amorphous Ti0.7Sc0.3O1.85 on Si | ML-r²SCAN with hybrid band edges (remark: a learned potential made the glass; this method failed a lab check) | electron barrier: 0.27 eV
AlGaAs₂ with an a-Si₀.₈Sn₀.₂Se₂ overlayer | ML-r²SCAN with hybrid band edges (remark: a learned potential made the glass; this method failed a lab check) | electron barrier: 0.88 eV